Estimates, from a fitted model

Columns: ML-estimated formation enthalpy [eV/atom]; ML-estimated thermal conductivity [W/(m K)]; ML-estimated average atomic volume [Å³ per atom]; ML-estimated bulk modulus [GPa]; ML-estimated shear modulus [GPa]
AgBr$_{2}$ -0.36 0.56 27.5 24 7.1
CsLiH2O3 -1.31 1.1 13.88 21 9
AlOF -3.73 25 9.65 160 110
Li$_{2}$BaF$_{4}$ -3.65 2.4 12.71 56 30
K2CdCl4 -1.91 1.2 28.9 19 9
TaSe$_{2}$Cl$_{6}$ -1.02 1.1 27.8 11 6.4
Co0.86Se0.5Te0.5 -0.26 10 17.56 72 31
Si$_{0.94}$B$_{0.06}$ 0.01 21 19.08 100 61
TiInCo2 -0.35 28 13.90 160 75
MgGe2TeS4 -0.67 1.6 25.2 26 14
CuPbO$_{3}$ -0.86 3.8 13.09 54 29
GdSb2Cl9 -1.50 0.54 28.6 18 9
GdCo$_{3}$ -0.20 12 14.98 120 43
MoN$_{2}$ -0.25 56 9.72 330 190
CeS1.77Se0.08 -2.24 1.6 23.2 75 36
TbF0.75Cl0.25O -4.01 3.3 14.28 120 59
Gd4Sn3Se12 -1.30 0.79 25.0 60 26
InAg -0.07 68 20.2 68 18
Sr$_{2}$W$_{3}$O$_{8}$ -2.54 4.8 13.20 150 72
Pd0.58Ga0.0264In0.0936Sn0.3 -0.60 16 17.40 130 37
HoBi2 -0.67 16 29.0 59 24
TiAlRh$_{2}$ (Fm-3m, no. 225) -0.97 21 14.06 200 90
YbTa$_{7}$O$_{19}$ -3.17 2.7 12.34 190 48
NaCPO -0.83 3.3 17.92 20 9